ML-r2SCAN+rVV10 gives Hg3Se2IBr (C2/m) a hole mass of 1.05 m_0.
ML-DFT (r2SCAN) predicts that HfZrPb2O8 (P-1) has a hole mass of 2.20 m_0.
ML-r2SCAN+rVV10, averaged at 300 K gives Ge₃N₄ (Fd3̄m, No. 227) an average hole effective mass of 1.16 m_0.
ML-DFT (r2SCAN) gives W₄Ta₃Tm₇O₃₀ (P1̄, No. 2) a hole mass of 6.4 m_0.
ML-r2SCAN+U predicts that CsFeHNO₄F₂ (C222₁, No. 20) has a hole mass of 14.4 m_0.
ML-r2SCAN+rVV10 gives Ac2S3 (Pnma) a hole mass of 1.16 m_0.
ML-DFT (r2SCAN) gives La₄SiSe₄O₄ (P2₁, No. 4) a hole mass of 1.46 m_0.
ML-r2SCAN+rVV10 gives PbCs₄Cl₆ (R3̄c, No. 167) a hole mass of 8.5 m_0.